Estimates, from a fitted model

# ML-estimated longitudinal sound velocity [km s⁻¹]; ML-estimated melting temperature T_m [kelvin]; ML-estimated Debye temperature Θ_D [kelvin]
Cu2.9Ag0.1SbSe4 | 3.92, 875, 235
Nb2Al0.2Ru0.8C | 6.5, 2167, 438
Ba0.92Ni4Sb1.75Sn10.25 | 4.08, 1039, 249
Be0.98Cr0.02 | 12.1, 1743, 1309
Mg1.4Be0.6Si0.49Sn0.5Bi0.01 | 6.2, 1156, 448
Be2 Ge1 S4 | 6.4, 1478, 449
CsRb2Br3 | 2.49, 898, 133
As1 In1 La1 | 3.81, 1507, 216
Nb0.06Ta0.94 | 4.23, 3113, 255
K2Al3F11 | 6.3, 1104, 513
SeMo2 | 4.32, 1704, 280
Ga1 Mn1 Si1 | 5.8, 1165, 440
H2 O2 Sr1 | 4.34, 1016, 337
Nd2PHO5 | 5.4, 1665, 390
YbMoFe | 4.00, 1306, 238
Li13 P4 | 7.5, 1338, 633